## Ca₃Si₈P₁₄ [P2₁/c], Ge on the P site
ML-HSE06 hybrid DFT results
remark: further charges may be stable
transition level above valence band (0/-1): 0.17 eV

## Ag3SnIn [P42/mnm]
ML-r2SCAN meta-GGA results
plasma energy in r2SCAN: 5.82 eV

## CdS0.75Te0.25/In0.6875Ga0.3125As on InP(001)
ML-HSE06 with spin–orbit coupling results
remark: this method failed a lab check
electron barrier from the first layer into the second: -0.23 eV

## Co5Ni3PPt7 [Immm], (010) surface
ML-r2SCAN meta-GGA results
work function: 5.10 eV

## interface between VIr₃ and H-terminated diamond(001)
ML-r2SCAN with HSE06 band edges results
remark: this method failed a lab check
electron barrier: 4.76 eV

## Y2Pd6Si [Fm-3m]
ML-r2SCAN meta-GGA results
bulk modulus: 141 GPa

## monolayer GaTe contacted by Sn(101)
ML-r2SCAN+rVV10 with HSE06 band edges results
remark: this method failed a lab check
electron barrier: 0.62 eV

## I4/mcm W5Si3(110) on Fd-3m Ge(100), fit 2
ML-r2SCAN+rVV10 results
remark: this method failed a lab check
work of separation: 2.82 J/m²